- Ga0.5In0.5As/InP0.9375As0.0625 heterojunction, (001) orientation, at the in-plane lattice constant of In0.25Ga0.75As: ML-HSE06 + spin-orbit coupling (remark: this method failed a lab check) hole barrier from the first layer into the second 0.4 eV